Surrogate-model predictions

[surrogate r²SCAN+rVV10] P63mc BeO(11-20) on R-3m RbNdS2(10-14): work of separation = 0.5 J m-2
[surrogate r²SCAN+rVV10] R-3m SnSb2Te4(0001) on R-3m KLaS2(0001): work of separation = 0.3 J m-2
[surrogate r²SCAN+rVV10] film of fcc Ni(100) on scheelite-type CaZnF4(101) (remark: this method failed a lab check: work of separation): work of separation = 1.1 J m-2
[surrogate r²SCAN+rVV10] film of orthorhombic YF3(101) on hexagonal TlInS2(0001): work of separation = 0.3 J m-2
[surrogate r²SCAN+rVV10] film of cubic ScPt(110) on rock-salt LiI(111) (remark: this method failed a lab check: work of separation): work of separation = 0.6 J m-2
[surrogate r²SCAN+rVV10] film of hexagonal NbSe2(0001) on hexagonal NbSi2(0001): work of separation = 1.3 J m-2
[surrogate r²SCAN+rVV10] film of rhombohedral TlBiTe2(0001) on cubic CdF2(111): work of separation = 0.3 J m-2
[surrogate r²SCAN+rVV10] Rh(001) on MoO2(010) (tugarinovite structure) (remark: this method has passed no lab check, and failed one on pairs that react): work of separation = 2.3 J m-2
[surrogate r²SCAN+rVV10] film of cubic Yb(111) on hexagonal Mg(0001): work of separation = 1.4 J m-2
[surrogate r²SCAN+rVV10] film of monoclinic TaSb2(001) on rock-salt CdO(100) (remark: this method failed a lab check: work of separation): work of separation = 2.3 J m-2
[surrogate r²SCAN+rVV10] film of TiSi2(010) [Cmcm] on spinel MgSc2S4(100) (remark: this method failed a lab check: work of separation): work of separation = 1.2 J m-2
[surrogate r²SCAN+rVV10] P3221 SiO2(10-10) on P21/c Sr2B2O5(101): work of separation = 1 J m-2
[surrogate r²SCAN+rVV10] film of hexagonal LaCu2(0001) on monoclinic TaSb2(001): work of separation = 2.7 J m-2
[surrogate r²SCAN+rVV10] film of rhombohedral CrCl3(0001) on hexagonal InN(10-10): work of separation = 0.4 J m-2
[surrogate r²SCAN+rVV10] film of α2-Ti3Al(0001) on tetragonal Nb5Te4(100): work of separation = 1.6 J m-2
[surrogate r²SCAN+rVV10] Pt3Sn(111)/antifluorite-type Li2O(110) interface (remark: this method failed a lab check: a work of adhesion's change between two substrates): work of separation = 1.2 J m-2
[surrogate r²SCAN+rVV10] film of orthorhombic Pd7Se4(010) on C15 ZrW2(100): work of separation = 4.5 J m-2
[surrogate r²SCAN+rVV10] Ba(110)/orthorhombic perovskite-type NaTaO3(120) interface (remark: this method failed a lab check: a work of adhesion's change between two substrates): work of separation = 1.1 J m-2
[surrogate r²SCAN+rVV10] film of skutterudite IrAs3(110) on orthorhombic CaCl2(010): work of separation = 0.6 J m-2
[surrogate r²SCAN+rVV10] F-43m LiAlSi(110) on I4/mmm La2O2Te(103): work of separation = 0.9 J m-2
[surrogate r²SCAN+rVV10] Ag(111) on TiSi-ended Ti5Si3(0001) (Mn5Si3 structure) (remark: this method has passed no lab check, and failed one on pairs that react): work of separation = 2.3 J m-2
[surrogate r²SCAN+rVV10] P63/mmc Re(0001) on Pm-3m PbTiO3(100) (remark: this method failed a lab check: work of separation): work of separation = 2 J m-2
[surrogate r²SCAN+rVV10] film of tetragonal TiGa3(112) on antiperovskite Ti3AlN(100): work of separation = 2.8 J m-2
[surrogate r²SCAN+rVV10] Zn(0001)/olivine-type BeAl2O4(100) interface (remark: this method failed a lab check: a work of adhesion's change between two substrates): work of separation = 1.1 J m-2
[surrogate r²SCAN+rVV10] film of cubic MgAg(100) on kesterite Cu2ZnSnS4(001) (remark: this method failed a lab check: work of separation): work of separation = 1.9 J m-2
[surrogate r²SCAN+rVV10] film of orthorhombic ZrSi(010) on hexagonal Ti(0001): work of separation = 4.3 J m-2
[surrogate r²SCAN+rVV10] film of L12 Ni3Si(110) on hexagonal PdTe(0001): work of separation = 3.5 J m-2
[surrogate r²SCAN+rVV10] film of orthorhombic RuB2(100) on cubic ZnSe(111)B (remark: this method failed a lab check: work of separation): work of separation = 1.3 J m-2
[surrogate r²SCAN+rVV10] film of tetragonal CuGaSe2(110) on orthorhombic SrHfO3(010): work of separation = 0.8 J m-2
[surrogate r²SCAN+rVV10] film of CrB-type NiB(010) on hexagonal MoSe2(0001) (remark: this method failed a lab check: work of separation): work of separation = 0.8 J m-2
[surrogate r²SCAN+rVV10] film of cubic V3Sn(111) on trigonal Co2AlSi2(0001): work of separation = 4.5 J m-2
[surrogate r²SCAN+rVV10] film of β′-NbRu(101) on monoclinic Pt3Si(11-1): work of separation = 4.4 J m-2